At the ML-r²SCAN+rVV10 level, K3OI (100) [Pm-3m] on Sr2GeSe4 (010) [Ama2] (remark: this method failed a lab check) shows a work of separation W_sep of 1.1 J/m2.

According to ML-r²SCAN+rVV10, P63/mmc BN(0001) on Fm-3m SrF2(111) (remark: this method failed a lab check) has a work of separation W_sep of 0.3 J/m2.

At the ML-r²SCAN+rVV10 level, Zr2Se (100) [Pnnm] on ZnSb2O6 (100) [P42/mnm] (remark: this method failed a lab check) shows a work of separation W_sep of 4.0 J/m2.

At the ML-r²SCAN+rVV10 level, TaS2 (0001) [P63/mmc] on Al2O3 (0001) [R-3c] (remark: this method failed a lab check) shows a work of separation W_sep of 0.5 J/m2.

According to ML-r²SCAN+rVV10, CaGa2As2 (10-14) [R-3m] on AlF3 (11-20) [R-3c] (remark: this method failed a lab check) has a work of separation W_sep of 0.6 J/m2.

At the ML-r²SCAN+rVV10 level, Cmm2 V2MoO8(010) on P4/nmm SrTiN2(001) (remark: this method failed a lab check) shows a work of separation W_sep of 1.5 J/m2.

According to ML-r²SCAN+rVV10, HfO2 (100) [Pca21] on CdZnTe2 (100) [P-4m2] [zincblende (110)] (remark: this method failed a lab check) has a work of separation W_sep of 0.5 J/m2.

At the ML-r²SCAN+rVV10 level, Pt (100) [Fm-3m] on HfCO4 (110) [I41/amd] (remark: this method failed a lab check) shows a work of separation W_sep of 0.9 J/m2.